Within ML-r²SCAN, ZrMgPd5P2 [P4/mmm] is found to have a plasma frequency ω_p of 3.12 eV.
Within ML-r²SCAN, hexagonal Mo3C2 [#191] is found to have a plasma frequency ω_p of 5.19 eV.
ReRh2Sn [Pmmn] was studied in ML-r²SCAN, where its plasma frequency ω_p equals 3.76 eV.
Within ML-r²SCAN, orthorhombic HfZr2Ga [#63] is found to have a plasma frequency ω_p of 3.10 eV.
Within ML-r²SCAN, tetragonal MgSn4Te2 [#136] is found to have a plasma frequency ω_p of 2.39 eV.
orthorhombic BaLaAgGe [#44] was studied in ML-r²SCAN, where its plasma frequency ω_p equals 1.44 eV.
rhombohedral Sc4Ir3Mn [#166] was studied in ML-r²SCAN, where its plasma frequency ω_p equals 3.70 eV.
Within ML-r²SCAN, cubic Sc2PtAg [#225] is found to have a plasma frequency ω_p of 5.54 eV.
orthorhombic Sc3Ga4 [#71] was studied in ML-r²SCAN, where its plasma frequency ω_p equals 3.78 eV.
Within ML-r²SCAN, monoclinic Ca3Al12Si3Pd [#12] is found to have a plasma frequency ω_p of 3.92 eV.
rhombohedral ordered MnV4Mo1.5W1.5 [#160] was studied in ML-r²SCAN, where its plasma frequency ω_p equals 3.25 eV.
Within ML-r²SCAN, rhombohedral Hg2Bi3Sb2 [#166] is found to have a plasma frequency ω_p of 4.83 eV.
Zn5Hf [C2/m] was studied in ML-r²SCAN, where its plasma frequency ω_p equals 5.55 eV.
rhombohedral Li8Mn3Bi4Rh [#166] was studied in ML-r²SCAN+rVV10, where its plasma frequency ω_p equals 3.32 eV.
Within ML-r²SCAN, orthorhombic LaCo5Ga7 [#44] is found to have a plasma frequency ω_p of 2.99 eV.
Within ML-r²SCAN, tetragonal SrMgRh [#129] is found to have a plasma frequency ω_p of 3.74 eV.
triclinic Hf18In2Sn6C11 [#1] was studied in ML-r²SCAN, where its plasma frequency ω_p equals 3.33 eV.
Within ML-r²SCAN, Lu2AgAu [P4mm] is found to have a plasma frequency ω_p of 4.51 eV.
VCrGaC [R3m] was studied in ML-r²SCAN, where its plasma frequency ω_p equals 2.36 eV.
Within ML-r²SCAN, orthorhombic Hf4Ge3Ga [#25] is found to have a plasma frequency ω_p of 3.78 eV.
Within ML-r²SCAN, orthorhombic Pd2AuIn2 [#36] is found to have a plasma frequency ω_p of 5.53 eV.
Within ML-r²SCAN, orthorhombic Ca2CuSi3 [#69] is found to have a plasma frequency ω_p of 1.95 eV.
Within ML-r²SCAN, orthorhombic Sc12Cr4Si3C9 [#43] is found to have a plasma frequency ω_p of 1.39 eV.
monoclinic ZnIn5Ga [#15] was studied in ML-r²SCAN, where its plasma frequency ω_p equals 6.87 eV.
orthorhombic VRhPt2 [#38] was studied in ML-r²SCAN, where its plasma frequency ω_p equals 3.28 eV.
La2RuZn [P4/nmm] was studied in ML-r²SCAN, where its plasma frequency ω_p equals 3.28 eV.
Within ML-r²SCAN, tetragonal NiGa4Al5 [#123] is found to have a plasma frequency ω_p of 8.88 eV.
Fe3GaAl2 [P4/mmm] was studied in ML-r²SCAN, where its plasma frequency ω_p equals 3.03 eV.
HfZrAl [P63/mmc] was studied in ML-r²SCAN, where its plasma frequency ω_p equals 4.35 eV.
Within ML-r²SCAN, monoclinic Sc5SbSe5 [#12] is found to have a plasma frequency ω_p of 3.22 eV.
Within ML-r²SCAN+U, cubic Cu3ZnNi4O12 [#204] is found to have a plasma frequency ω_p of 2.38 eV.
tetragonal Br3HfZr12 [#123] was studied in ML-r²SCAN, where its plasma frequency ω_p equals 3.05 eV.